Crystal & Symmetry & Case & Functional & Remark & Result \\
\hline
LiCaGaF6 & P-31c & - & ML-DFT (r2SCAN) & - & m$_{h}$ 21.8 mₑ \\
ruthenium & P6$_{3}$/mmc & isolated Sb solute atom & ML-DFT (r2SCAN) & - & solution energy referenced to the solute's elemental chemical potential 1.01 eV \\
IrSi/β-Ga$_{2}$O$_{3}$(010) & - & - & ML-DFT (r2SCAN) & - & γ$_{int}$ 1.33 J/m² \\
Cs2AsTe3 & P21/c & Te on Cs's site & ML-DD-RSH-CAM & further charges may be stable & trap level E$_{t}$ − E$_{v}$ (+1/0) 0.92 eV \\